Compound & Functional & Remark & Young's modulus [GPa] \\
\hline
melt-quenched amorphous Ta$_{0.57}$Hf$_{0.39}$Si$_{0.04}$O$_{2.28}$ & ML-r²SCAN+rVV10 & a learned potential made the glass & 107 \\